ML-r2SCAN+rVV10 predicts that a TiN(001) coating on K-ended KMgF3(001) (cubic perovskite type) (remark: this method failed a lab check) has a separation work of 0.31 J/m2.
ML-r2SCAN predicts that ScB4 (space group P4/mbm, No. 127) has an electrical resistivity at 300 K of 33.3 μΩ cm.
ML-r2SCAN gives Zr2Ni9Si (space group P4/mmm, No. 123) a predicted band gap Eg of 0.00 eV.
ML-r2SCAN gives ScCu4Zn8 (space group I4/mmm, No. 139) a ħω_p of 5.16 eV.
ML-r2SCAN gives Hg2TmSbO6 (space group P21, No. 4) a formation energy of -1.73 eV/atom.
ML-r2SCAN+rVV10 predicts that C17H23NO4 (space group P1, No. 1) has a shear modulus μ of 5.3 GPa.
ML-r2SCAN+U gives Nb2FeF6 (space group P42/mnm, No. 136) a formation energy of -2.63 eV/atom.
ML-r2SCAN predicts that LiBiMgF6 (space group P-31c, No. 163) has an effective mass of holes of 1.25 m_0.